These calculated values have been blurred a little, so none is exact.

System: C in place of Ge or Si at the interface of Si0.5Ge0.5 on Si(110) (1.19×10¹⁴ per cm²) (remark: the alloy is an ordered stand-in); functional: approximate HSE06 hybrid DFT; segregation energy (from the interior of Si): -0.1 eV.
According to approximate r2SCAN meta-GGA, the segregation energy (from the interior of Si) for the Si0.5Ge0.5/Si(111) heterostructure with an interfacial Ge or Si atom replaced by In (1.95×10¹⁴ cm⁻²) (remark: the alloy is an ordered stand-in) equals -0.18 eV.
Going by approximate r2SCAN meta-GGA, the segregation energy (from the interior of In0.25Ga0.75N) for the In0.25Ga0.75N/GaN(0001) heterojunction with an interfacial Sb_N defect (2.85×10¹⁴ cm⁻²) should be about -0.12 eV.
The approximate HSE06 hybrid DFT segregation energy (from the interior of AlN) for H_i at the AlN/GaN(0001) heterointerface (2.85×10¹⁴ cm⁻²) is about -0.01 eV.
As for B incorporated on Al or Ga sites at the AlAs/GaAs(001) heterojunction interface (1.56×10¹⁴ cm⁻²), the segregation energy (from the interior of AlAs) with approximate r2SCAN meta-GGA comes out at about -0.17 eV.
For the segregation energy (from the interior of Si0.5Ge0.5) for the Si0.5Ge0.5/Si(110) heterostructure with an interfacial Ge or Si atom replaced by Te (1.19×10¹⁴ cm⁻²) (remark: the alloy is an ordered stand-in), the approximate r2SCAN meta-GGA value is -0.06 eV.
Note on O in place of N at the interface of In0.25Ga0.75N on GaN(0001) (2.85×10¹⁴ per cm²): segregation energy (from the interior of In0.25Ga0.75N) with approximate HSE06 hybrid DFT is about 0.02 eV.
Here the segregation energy (from the interior of Ge) for an interstitial Cu atom at the Si0.5Ge0.5-on-Ge(001) interface (0.78×10¹⁴ cm⁻²) (remark: another sort of site lies lower; the alloy is an ordered stand-in) is given by approximate r2SCAN meta-GGA as about -0.3 eV.
The approximate HSE06 hybrid DFT prediction for the segregation energy (from the interior of Si) of an interstitial Br atom at the Si0.75Ge0.25-on-Si(001) interface (1.69×10¹⁴ cm⁻²) (remark: the alloy is an ordered stand-in) is -0.11 eV.
For B substituting for Al, Ga or In at the In0.5Al0.5P/In0.5Ga0.5P(001) interface (1.55×10¹⁴ cm⁻²), we find the approximate HSE06 hybrid DFT segregation energy (from the interior of In0.5Al0.5P) to be about -0.06 eV.
Density functional theory with approximate HSE06 hybrid DFT puts the segregation energy (from the interior of Si0.75Ge0.25) for the Si0.75Ge0.25/Si(001) heterostructure with an interfacial Ge or Si atom replaced by Al (1.69×10¹⁴ cm⁻²) (remark: the alloy is an ordered stand-in) at 0.1 eV.
For the segregation energy (from the interior of Si0.5Ge0.5) of the Si0.5Ge0.5/Ge(001) heterojunction with an interfacial Ge or Si atom replaced by Sn (1.55×10¹⁴ cm⁻²) (remark: the alloy is an ordered stand-in), approximate HSE06 hybrid DFT yields about 0.0 eV.
Approximate r2SCAN meta-GGA | Al incorporated on Ga or In sites at the In0.25Ga0.75N/GaN(0001) heterojunction interface (0.71×10¹⁴ cm⁻²) | segregation energy (from the interior of GaN) | about -0.03 eV
Approximate HSE06 hybrid DFT predicts the segregation energy (from the interior of AlN) for Sb in place of N at the interface of AlN on GaN(0001) (2.85×10¹⁴ per cm²) to be -1.82 eV.
For the segregation energy (from the interior of Si0.75Ge0.25) of an interstitial F atom at the Si0.75Ge0.25-on-Si(110) interface (1.19×10¹⁴ cm⁻²) (remark: the alloy is an ordered stand-in), approximate HSE06 hybrid DFT yields about 0.06 eV.
For a system consisting of Mn incorporated on Ga or In sites at the In0.25Ga0.75N/GaN(0001) heterojunction interface (2.85×10¹⁴ cm⁻²) (remark: a nearly equal site gives another shift), the approximate HSE06 hybrid DFT segregation energy (from the interior of In0.25Ga0.75N) is about 0.0 eV.
System: lead occupying the silicon site at the interface of GaP grown on (001)-oriented silicon (1.69×10¹⁴ cm⁻²); functional: approximate r2SCAN meta-GGA; segregation energy (from the interior of Si): 0.00 eV.
In approximate r2SCAN meta-GGA, the segregation energy (from the interior of Si0.75Ge0.25) associated with As in place of Ge or Si at the interface of Si0.75Ge0.25 on Si(001) (1.69×10¹⁴ per cm²) (remark: the alloy is an ordered stand-in) is 0.09 eV.
